Surrogate-model predictions

Task: estimate the ML-predicted r²SCAN+rVV10 result for cubic BaSe(100) covered by orthorhombic Ti9Se2(010) (remark: this method failed a lab check: work of separation).
Answer: work of separation W_sep 0.91 J/m²

Q: What does ML-predicted r²SCAN+rVV10 give for I4/mmm Rb2HgO2(110) on F-43m AlP(110)?
A: The work of separation W_sep is 0.96 J/m².

Task: estimate the ML-predicted r²SCAN+rVV10 result for cubic LaPd3(111) covered by tetragonal Ta5Ge3(110).
Answer: work of separation W_sep 3.22 J/m²

Task: estimate the ML-predicted r²SCAN+rVV10 result for cubic ZnS(110) covered by rhombohedral CaCO3(10-14).
Answer: work of separation W_sep 0.43 J/m²

Q: What does ML-predicted r²SCAN+rVV10 give for cubic Ba2MgWO6(100) covered by anti-ThCr2Si2-type Gd2BiO2(001) (remark: this method failed a lab check: work of separation)?
A: The work of separation W_sep is 2.77 J/m².

Q: What does ML-predicted r²SCAN+rVV10 give for Fd-3m LiGa(111) on Fm-3m Na2O(111) (remark: this method failed a lab check: work of separation)?
A: The work of separation W_sep is 0.86 J/m².

Q: What does ML-predicted r²SCAN+rVV10 give for fcc Ag(100) covered by orthorhombic ScGe(001)?
A: The work of separation W_sep is 1.72 J/m².

Q: What does ML-predicted r²SCAN+rVV10 give for trigonal TiS2(0001) covered by CaCu5-type ThIr5(0001) (remark: this method failed a lab check: work of separation)?
A: The work of separation W_sep is 2.24 J/m².

Task: estimate the ML-predicted r²SCAN+rVV10 result for P6322 Ni3N(0001) on P63/mmc Zn(10-10).
Answer: work of separation W_sep 3.8 J/m²

Q: What does ML-predicted r²SCAN+rVV10 give for Fm-3m ScS(100) on Im-3m Mo(111)?
A: The work of separation W_sep is 2.51 J/m².

Q: What does ML-predicted r²SCAN+rVV10 give for orthorhombic Hf3AlN(001) covered by rhombohedral Y2C(10-14)?
A: The work of separation W_sep is 2.02 J/m².

Q: What does ML-predicted r²SCAN+rVV10 give for tetragonal W2B(001) covered by monoclinic CoGe(110)?
A: The work of separation W_sep is 5.11 J/m².

Q: What does ML-predicted r²SCAN+rVV10 give for cubic Cu3VS4(110) covered by fcc Pd(110) (remark: this method failed a lab check: work of separation)?
A: The work of separation W_sep is 2.23 J/m².

Q: What does ML-predicted r²SCAN+rVV10 give for rhombohedral KSmS2(10-14) covered by cubic Ir3Ge7(110) (remark: this method failed a lab check: work of separation)?
A: The work of separation W_sep is 0.87 J/m².

Q: What does ML-predicted r²SCAN+rVV10 give for R-3 MgPdF6(01-12) on Fd-3m C(110)?
A: The work of separation W_sep is 1.4 J/m².

Task: estimate the ML-predicted r²SCAN+rVV10 result for CaSnO3(001) covered by Be(0001) (remark: this method failed a lab check: a work of adhesion's change between two substrates).
Answer: work of separation W_sep 2.65 J/m²

Task: estimate the ML-predicted r²SCAN+rVV10 result for Al-terminated Ta2AlC(0001) covered by Ga(010) (remark: this method has passed no lab check, and failed one on pairs that react).
Answer: work of separation W_sep 2.36 J/m²

Q: What does ML-predicted r²SCAN+rVV10 give for fcc Ni(110) covered by tetragonal Ba2Nb5O9(001)?
A: The work of separation W_sep is 2.03 J/m².

Q: What does ML-predicted r²SCAN+rVV10 give for tetragonal ZnSiAs2(100) covered by hexagonal MnAs(10-10) (remark: this method failed a lab check: work of separation)?
A: The work of separation W_sep is 1.13 J/m².

Task: estimate the ML-predicted r²SCAN+rVV10 result for Pm-3m ScAl3(110) on Pnma ScAlO3(001) (remark: this method failed a lab check: work of separation).
Answer: work of separation W_sep 1.83 J/m²

Q: What does ML-predicted r²SCAN+rVV10 give for monoclinic ZrO2(11-1) covered by tetragonal Na2HgO2(001)?
A: The work of separation W_sep is 0.7 J/m².

Task: estimate the ML-predicted r²SCAN+rVV10 result for Fm-3m TbTe(100) on I4/mmm SrGa4(112).
Answer: work of separation W_sep 1.06 J/m²

Q: What does ML-predicted r²SCAN+rVV10 give for Fd-3m Bi2Ru2O7(100) on Pm-3m TmAu(110)?
A: The work of separation W_sep is 3.57 J/m².

Q: What does ML-predicted r²SCAN+rVV10 give for orthorhombic FeSe2(001) covered by cubic YPt3(111) (remark: this method failed a lab check: work of separation)?
A: The work of separation W_sep is 2.14 J/m².

Task: estimate the ML-predicted r²SCAN+rVV10 result for antifluorite Be2C(111) covered by orthorhombic Sr2Ge(100).
Answer: work of separation W_sep 0.58 J/m²

Q: What does ML-predicted r²SCAN+rVV10 give for rhombohedral GeTe(11-20) covered by orthorhombic GeS(100)?
A: The work of separation W_sep is 0.39 J/m².

Task: estimate the ML-predicted r²SCAN+rVV10 result for tetragonal Sn(110) covered by orthorhombic Pd2B(010).
Answer: work of separation W_sep 2.09 J/m²

Q: What does ML-predicted r²SCAN+rVV10 give for Fm-3m PtIn2(111) on P-31c Ti6O(0001)?
A: The work of separation W_sep is 2.81 J/m².

Q: What does ML-predicted r²SCAN+rVV10 give for cubic CoCr2O4(111) covered by palmierite-type Ba3V2O8(0001)?
A: The work of separation W_sep is 1.1 J/m².

Task: estimate the ML-predicted r²SCAN+rVV10 result for C15 YNi2(111) covered by hexagonal WC(11-20).
Answer: work of separation W_sep 3.99 J/m²

Q: What does ML-predicted r²SCAN+rVV10 give for Ccce AuSn4(010) on I4/mcm Ni2B(101)?
A: The work of separation W_sep is 2.6 J/m².

Task: estimate the ML-predicted r²SCAN+rVV10 result for cubic Fe(110) covered by Chevrel-phase Mo3Te4(01-12).
Answer: work of separation W_sep 1.44 J/m²